Neural-network predictions for possibly hypothetical materials.

compound  symmetry  theory  conduction-band spin splitting [meV]
Cd6InSb4I3  Fm-3m  ML-r2SCAN + SOC  0.0
rhombohedral RbNbBr3Cl3  R3m, rhombohedral  ML-r2SCAN + SOC  0.0